Estimates, from a fitted model

Columns: ML-estimated mean atomic volume [Å^3]; ML-estimated bulk modulus B [gigapascals]; ML-estimated enthalpy of formation ΔH_f [eV per atom]; ML-estimated melting point [K]; ML-estimated Debye temperature [K]
MnHBr: 18.06 22.4 -0.73 890 219
Ca2Cu2C3H4S12: 18.55 26.9 -0.51 755 262
EuSi2Ru2: 17.39 103 -0.8 1914 310
NaV(TiO3)2: 10.86 144 -3.0 1856 576
Y3SiAgSe7: 23.3 62 -1.5 1452 243
Mn2LuIn intermetallic [Fm-3m, cubic]: 19.00 77 -0.25 1455 266
FeNa12Ru2C6Cl6O12 [P-1, triclinic]: 16.99 33.3 -1.6 836 302
Na4CuW3O12 (sodium copper tungsten oxide): 12.62 70 -2.1 1223 336